{"formula": "NiGe3Sn2(PO4)6", "sg": "R3", "xc": "ML-r2SCAN+U shifted to the HSE06 gap", "onset of direct absorption at 10 per μm [eV]": 5.19}
{"formula": "LiYGeTe5O", "sg": "P-1", "xc": "ML-hybrid DFT (HSE06)", "estimated least direct gap [eV]": 0.83}
{"formula": "LaVPd4", "sg": "Cmmm", "xc": "ML-DFT (r2SCAN)", "interband ε2 (3 eV)": 15.6}
{"formula": "Sr2FePt3Sn4", "sg": "P-4m2", "xc": "ML-DFT (r2SCAN)", "largest spin moment within a sphere [μB]": 3.06}